These calculated values have been blurred a little, so none is exact.

As for Sn substituting for Ge or Si at the interface of Ge grown on Si0.25Ge0.75(001) (1.59 × 10¹⁴ atoms per square centimeter) (remark: the alloy is an ordered stand-in), the shift of the band offsets (Ge less Si0.25Ge0.75) with approximate HSE06 hybrid DFT comes out at -0.01 eV.
As for zirconium diffusing interstitially in ordered crystalline indium gallium zinc oxide (P2/m, q=+4) (remark: In r2SCAN a form with the displaced host atom further from the guest, or the host further rearranged, lies up to 0.9 eV below the lowest compact form), the upper bound on the migration barrier (within the (1 0 -1) plane) with approximate r2SCAN meta-GGA comes out at 1.88 eV.
The approximate HSE06 hybrid DFT prediction for the migration barrier (in all three dimensions) of aluminum-vacancy-assisted migration of aluminum-site germanium in zinc-blende aluminium arsenide (F-43m, q=-2) is 2.58 eV.
[approximate r2SCAN+rVV10 with HSE06 band edges] The electron barrier from the lower sheet into the upper for BiOCl on HfNBr is about -0.67 eV.
